Estimates, from a fitted model

Columns: ML-estimated volume per atom [Å³]; ML-estimated Debye temperature θ_D [K]; ML-estimated formation enthalpy [eV/atom]
SrPtO₃ = 12.44, 356, -1.8
Nb₂Al₁₇ = 16.65, 471, -0.21
Ni₀.₄Fe₀.₆Al₂O₄ = 9.54, 724, -2.9
BeSnP2 = 19.68, 441, -0.28
Na₃H₃Pd = 15.16, 324, -0.30
GeH₆Te₃N₂Cl₂ = 18.03, 184, -0.40
Al₀.₂₂Mg₀.₇₈Co₅ = 12.14, 423, -0.05
YCuSe₂ = 23.3, 235, -1.4
Ba₄MoN₄O (P2₁/m) = 20.8, 229, -1.3
SSbP = 24.4, 223, -0.19
CaNd₂Cu₂S₆ = 20.4, 298, -1.7
Br₃Ce₃Te = 32.0, 172, -1.9
CeLi₁₀C₂F₃O₃ = 10.10, 575, -2.1
Cd₂Pt = 21.0, 200, -0.32
Sr₂Pr₂GeO₇ (P-42₁m) = 15.03, 411, -3.2
CsCuTe (P63/mmc) = 33.6, 180, -0.70
AlH₆C₂SeCl₅ = 17.84, 172, -0.63
Zr₃Mn₂Ga₆ = 16.64, 370, -0.55
Mn₀.₉₇Co₀.₀₃Si = 11.84, 651, -0.36
Zn₂P₉H₆C₆Cl = 16.18, 248, 0.07
K₀.₉Cs₀.₁YP₄O₁₂ = 13.83, 421, -2.8
Rb₂AgAuCl₆ = 28.6, 145, -1.2
NdCuTi₂O₈ = 11.74, 479, -2.8
Ca₂SnAu₂ = 24.0, 208, -0.73
Ca₁₀Cd₂Sb₉ = 29.8, 239, -1.0
K3Er2I9 (R-3c) = 42.2, 115, -1.6
SiAsNO2F2 = 14.96, 307, -2.0
CrSb₃Pb₃O₁₂ = 14.09, 314, -1.6
Na₄Zr₂Si₃S₁₂ = 22.9, 272, -1.3
Ba2FeAsSe5 (Pnma) = 28.6, 191, -1.2
NaO₄PRb₂ (Cmc2₁) = 16.30, 308, -2.5
NaAs4ClO6 (Pnma) = 16.59, 272, -1.5